| compound | symmetry | theory | specific surface energy [J m-2] |
|---|---|---|---|
| As$_{4}$Ge$_{4}$(100) surface | No. 14 | ML-r2SCAN+rVV10 | 0.19 |